Crystal; Symmetry; Method; Remark; Result
Pd₂ZrO₆; P3̄1m; ML-hybrid DFT (HSE06); -; estimated electronic band gap 2.67 eV
B₈Co₂₃Fe₄₉Ta₂₀ metallic glass; -; ML-DFT (r2SCAN); a learned potential made the glass; mass density 10.53 g/cm^3